Surrogate-model predictions

| crystal | theory | work of separation [J/m2] |
|---|---|---|
| Pnnm NiSb2(010) on P63/mmc Ru(10-10) | ML-predicted r2SCAN+rVV10 | 2.79 |
| Fddd TiGe2(010) on Fm-3m ErSb(100) | ML-predicted r2SCAN+rVV10 | 1.21 |
| Fm-3m Cs2PtCl6(111) on R-3m Sb2Te3(0001) | ML-predicted r2SCAN+rVV10 | 0.23 |
| trigonal AlPO4(0001) covered by trigonal GaAsO4(0001) | ML-predicted r2SCAN+rVV10 | 2.32 |